Surrogate-model predictions for possibly hypothetical materials

| Crystal | Symmetry | Functional | DOS at the Fermi level [per eV per atom] |
|---|---|---|---|
| ScP4Ge2 | Cmcm, #63 | ML-r²SCAN | 0.20 |
| BaRh4Si3 | Ibam | ML-r²SCAN | 0.35 |
| Sr2Ca2Sn2Mo3Pt3 | P-1, #2 | ML-r²SCAN | 0.40 |
| SeNi | Pm-3m, #221 | ML-r²SCAN | 0.8 |
| ZnPdPtAu | P-42m | ML-r²SCAN | 0.31 |
| RuPd2Pt9 | P4/mmm, #123 | ML-r²SCAN | 1.4 |
| BaPdAuGa2 | P4/nmm, #129 | ML-r²SCAN | 0.51 |
| HfIn4Al8 | I4/mmm, #139 | ML-r²SCAN | 0.42 |
| Hf2ZrGa | P4/mmm | ML-r²SCAN | 0.7 |
| CrTi2Po4 | C2/m, #12 | ML-r²SCAN | 0.35 |
| Sr8AgO2 | P-6m2 | ML-r2SCAN+rVV10 | 0.60 |
| Mn3Pt3In2 | Cmcm, #63 | ML-r²SCAN | 0.37 |
| Sc3Ni8Ag | R3m | ML-r²SCAN | 0.8 |
| LaMgZn2Au | Imm2 | ML-r²SCAN | 0.64 |
| Ba4ThAs6Ru | C2/m | ML-r2SCAN+rVV10 | 0.32 |
| Ti7C6Te | P63/mmc, #194 | ML-r²SCAN | 0.23 |